V₂B₃(010)/Ra(100) by ML-r2SCAN+rVV10 (remark: this method failed a lab check) -> work of separation (WoS) 1.5 J/m²
V₂AlC(10-10)/Nd₁₀Si₈O₃(10-10) [P6/mmm] by ML-r2SCAN+rVV10 (remark: this method failed a lab check) -> work of separation (WoS) 1.9 J/m²
P63/mcm Nb5N6(0001) on R-3m Bi2Te2S(0001) by ML-r2SCAN+rVV10 (remark: this method failed a lab check) -> work of separation (WoS) 1.3 J/m²
CaZnF₄(001)/PbS(100) by ML-r2SCAN+rVV10 (remark: this method failed a lab check) -> work of separation (WoS) 0.4 J/m²
LaYO₃(110)/ZnCr₂O₄(110) by ML-r2SCAN+rVV10 (remark: this method failed a lab check) -> work of separation (WoS) 2.5 J/m²
TaC(100)/AlO₂H(100) by ML-r2SCAN+rVV10 (remark: this method failed a lab check) -> work of separation (WoS) 0.6 J/m²
Cr₅B₃(001)/Ag₂BaSnSe₄(001) by ML-r2SCAN+rVV10 (remark: this method failed a lab check) -> work of separation (WoS) 2.7 J/m²
NiAl(110)/Ir₃Si₄(100) by ML-r2SCAN+rVV10 (remark: this method failed a lab check) -> work of separation (WoS) 3.0 J/m²
NaCl(100)/Cs₂O(10-14) by ML-r2SCAN+rVV10 (remark: this method failed a lab check) -> work of separation (WoS) 0.4 J/m²
MoGe₂(100)/BaMoO₃(111), lattice match 2 by ML-r2SCAN+rVV10 (remark: this method failed a lab check) -> work of separation (WoS) 2.7 J/m²
HgI₂(001)/YInO₃(10-10) by ML-r2SCAN+rVV10 (remark: this method failed a lab check) -> work of separation (WoS) 0.4 J/m²
R-3c Al2O3(01-12) on R-3m KYS2(0001) by ML-r2SCAN+rVV10 (remark: this method failed a lab check) -> work of separation (WoS) 0.2 J/m²